Learned estimates of DFT results for possibly hypothetical materials (not first-principles results).

crystal; space group; case; functional; remark; result
Zn4CSb2; I4/mmm; -; ML-r²SCAN; -; free-carrier plasma energy without interband screening 4.05 eV
AlTi4N5; R-3m; -; ML-r²SCAN; -; magnetic moment per atom 0.000 μB per atom
Sr3Ti6Ni2Ir3O10; Pmm2; -; ML-r²SCAN; -; hyperbolic bandwidth 0.456 eV
SrSeCr2O8; P-1; -; ML-r²SCAN+U shifted to the HSE06 gap; -; optical anisotropy Δn (589 nm) 0.236
MoSn3Sr4O12; I4/mmm; -; ML-r²SCAN+U; -; energy separation to the next valence band of the same spin 0.013 eV
Au2Rh2Fe2Ba3; P-3m1; -; ML-r²SCAN; -; D(E_F) 0.508 per eV per atom
CsYCdBr6; P312; -; ML-r²SCAN+rVV10 shifted to the HSE06 gap; -; direct absorption onset at α = 10 μm⁻¹ 5.16 eV
interface between Nb3Ir and AlSb(110); -; -; ML-r²SCAN with HSE06 band edges; this method failed a lab check; hole Schottky barrier 0.68 eV
CrAlTiLiC3; I-4m2; -; ML-r²SCAN; -; interband contribution to ε_2 at 1.5 eV 16.6
C14H10O4; P2/c; -; ML-r²SCAN + spin-orbit coupling; -; linear-in-k valence-band spin-splitting parameter 0.0000 eV Å
W2Ge; I4/mcm; neutral tungsten vacancy (V_W), W-rich; ML-r²SCAN; -; ΔE_f without atomic relaxation 0.85 eV
Pt4WY; P-6m2; -; ML-r²SCAN; -; mean ε2 over 800–2500 nm (interband only, no Drude term) 41.2